These calculated values have been blurred a little, so none is exact

{"compound": "ZnS", "space_group": "F-43m", "system": "diffusing Si interstitials [+4], zinc-blende", "method": "approximate r2SCAN", "remark": "In r2SCAN a form with the displaced host atom further from the guest, or the host further rearranged, lies up to 0.5 eV below the lowest compact form", "migration energy (in all three dimensions) [eV]": 2.21}
{"compound": "θ-Al2O3", "system": "vacancy-assisted Cl on O sites (with V_O) in the +1 charge state", "method": "approximate r2SCAN", "remark": "At the highest saddle the closed shell isn't the lowest electronic state", "migration barrier (along [0 1 0]) [eV]": 4.49}
{"compound": "zinc-blende GaP", "system": "+2 state of Ca atom at an interstitial site", "method": "approximate r2SCAN", "long-range migration barrier (in all three dimensions) [eV]": 1.51}
{"compound": "In2O3", "space_group": "Ia-3", "system": "Cr interstitial carrying total charge +3, bixbyite, unpaired electrons: 3", "method": "approximate HSE06", "remark": "r2SCAN's barrier changed by -0.30 eV from the smaller supercell to the larger, so it may not be converged in the cell's size", "kinetic barrier to long-range diffusion (in all three dimensions) [eV]": 1.12}
{"compound": "BN", "system": "interstitial Co atoms with charge +1, zinc-blende, unpaired electrons: 2", "method": "approximate HSE06", "long-range migration barrier (in all three dimensions) [eV]": 1.42}
{"compound": "β-Ga2O3", "system": "Ge_i [+2]", "method": "approximate r2SCAN", "diffusion barrier (along [0 1 0]) [eV]": 0.79}
{"compound": "GeO2", "space_group": "P3121", "system": "interstitial In atom with charge +3, α-quartz", "method": "approximate r2SCAN", "migration energy (along [0 0 1]) [eV]": 0.66}
{"compound": "MgO", "space_group": "Fm-3m", "system": "P migration by the interstitial mechanism, rock-salt, charge -1", "method": "approximate r2SCAN", "migration barrier (in all three dimensions) [eV]": 1.65}